| Compound | Space group | Theory | Predicted band gap [eV] |
|---|---|---|---|
| Li3Be4B7H21F11 | P21/c, no. 14 | ML-r2SCAN | 7.04 |